Estimates, from a fitted model

For each compound: ML-estimated thermal expansion coefficient [10⁻⁶ K⁻¹]; ML-estimated Debye temperature Θ_D [K]; ML-estimated incompressibility [GPa]
ZrPd2Si 12.2, 245, 155
Tl4NiO3 21.1, 135, 25.5
CoMnO$_{6}$Ti$_{2}$ 9.1, 541, 169
Sc$_{4}$Ag$_{12}$S$_{13}$ 15.6, 211, 65
FeNO$_{3}$ 17.2, 389, 62
Sr$_{4}$Zn$_{2}$TeF$_{16}$ 18.7, 317, 62
Y$_{2}$Pt$_{2}$O$_{7}$ 6.9, 446, 216
V$_{0.7}$Mo$_{0.3}$ 7.7, 379, 206
BaBi$_{2}$O$_{4}$ 17.3, 184, 26.2
Ag$_{2}$WO$_{6}$ 13.7, 271, 67
NbB1.8905Cu0.0995 7.1, 815, 270
Co$_{0.21}$Zn$_{0.79}$O 6.6, 418, 144
ErGaGe 14.4, 286, 81
Gd$_{2}$O$_{7}$Se$_{2}$ 12.6, 336, 93
Ti$_{3}$AlOF 11.6, 522, 160
LaTbCd$_{3}$O$_{6}$ 10.8, 323, 121